Machine-learning estimates for known or invented materials (not simulated directly)

single-layer phosphorene in contact with Cu (110); ML-r²SCAN+rVV10 with HSE06 band edges (remark: this method failed a lab check); φ_Bn: 0.44 eV
monolayer ZrS2 on NbC(100); ML-r²SCAN+rVV10 with HSE06 band edges (remark: this method failed a lab check); φ_Bn: 0.31 eV
single-layer BiOI in contact with graphite; ML-r²SCAN+rVV10 with HSE06 band edges (remark: this method failed a lab check); φ_Bn: -0.15 eV
single-layer HfS₂ in contact with Td-WTe₂; ML-r²SCAN+rVV10 with HSE06 band edges (remark: this method failed a lab check); φ_Bn: 0.24 eV
single-layer MoSi₂N₄ in contact with HfN (100); ML-r²SCAN+rVV10 with HSE06 band edges (remark: this method failed a lab check); φ_Bn: -0.15 eV
single-layer MoS₂ in contact with Bi (0001); ML-r²SCAN+rVV10 with HSE06 band edges (remark: this method failed a lab check); φ_Bn: 0.18 eV
single-layer PdS₂ in contact with AuAl₂ (111); ML-r²SCAN+rVV10 with HSE06 band edges (remark: this method failed a lab check); φ_Bn: 0.65 eV
single-layer GaS in contact with MoSi₂ (110); ML-r²SCAN+rVV10 with HSE06 band edges (remark: this method failed a lab check); φ_Bn: 0.54 eV